## BaI2Cl4 [Imma, orthorhombic]
ML-HSEsol results
ion-clamped dielectric constant: 3.76

## KY(BH4)4 [P63/mmc, hexagonal]
ML-HSE06 results
ion-clamped dielectric constant: 2.35

## BaCdSiO4 [Ama2]
ML-r2SCAN results
ion-clamped dielectric constant: 3.19

## Zr2Ru2InBi [I-42d, tetragonal]
ML-r2SCAN results
ion-clamped dielectric constant: 21.4